Machine-learning estimates, not calculations

1. 4H-SiC, (Sc_Si + Ge_C) complex: ML-predicted HSE06 pair binding energy (Ge_C (q = +1) + Sc_Si (q = 0) + h⁺ ⇌ (Ge_C–Sc_Si) (q = +2), energy released on pairing) 1.18 eV
2. monoclinic HfO2 in P21/c, W on Hf's site next to interstitial Cr: ML-estimated HSE06 pair binding energy (neutral pair from neutral constituents, energy released on pairing) 0.62 eV
3. alpha-Al2O3 in R-3c, Mn on Al's site next to Re on Al's site: ML-predicted HSE06 pair binding energy (Mn_Al (q = +1) + Re_Al (q = +4) ⇌ (Mn_Al–Re_Al) (q = +5), energy released on pairing) -1.75 eV
4. diamond-cubic Ge, substitutional vanadium dopant next to a substitutional gallium dopant: surrogate HSE06 pair binding energy (neutral pair from neutral constituents, energy released on pairing) 1.25 eV
5. wurtzite GaN in P63mc, Sr on Ga's site next to Y on Ga's site: ML-estimated HSE06 pair binding energy (neutral pair from neutral constituents, energy released on pairing) 0.01 eV
6. monoclinic ZrO₂, (Zn_Zr + La_Zr) complex: surrogate HSE06 pair binding energy (neutral pair from neutral constituents, energy released on pairing) 1.44 eV
7. HfZrO₄ in Pc, (W_Hf + Ge_Hf) complex, ordered alloy phase: ML-predicted HSE06 pair binding energy (Ge_Hf (q = +1) + W_Hf (q = +2) ⇌ (Ge_Hf–W_Hf) (q = +3), energy released on pairing) 0.14 eV
8. diamond cubic Si, (Clᵢ + Ge_Si) complex: ML-predicted HSE06 pair binding energy (neutral pair from neutral constituents, energy released on pairing) -0.05 eV
9. cubic Y2O3 in #206, pair made of an Al-for-Y substitution and a Mn-for-Y substitution: surrogate HSE06 pair binding energy (Al_Y (q = -1) + Mn_Y (q = -2) ⇌ (Al_Y–Mn_Y) (q = -3), energy released on pairing) 0.04 eV
10. w-AlN, (P_N + Li_Al) complex: ML-HSE06 pair binding energy (Li_Al (q = +1) + P_N (q = +3) ⇌ (Li_Al–P_N) (q = +4), energy released on pairing) 5.85 eV
11. c-In₂O₃, (Sn_In + S_O) complex: surrogate HSE06 pair binding energy (Fermi level at the host's own trapped hole's level, energy released on pairing) -1.85 eV
12. α-quartz SiO₂, (Oᵢ + Nb_Si) complex: ML-estimated HSE06 pair binding energy (neutral pair from neutral constituents, energy released on pairing) 2.94 eV
13. zincblende SiGe in F-43m, (Sn_Si + B_Si) complex, ordered alloy phase: surrogate HSE06 pair binding energy (neutral pair from neutral constituents, energy released on pairing) 0.09 eV
14. zircon-type HfSiO₄, (Cᵢ + B_Si) complex: ML-HSE06 pair binding energy (B_Si (q = -1) + Cᵢ (q = 0) ⇌ (B_Si–Cᵢ) (q = -1), energy released on pairing) 1.04 eV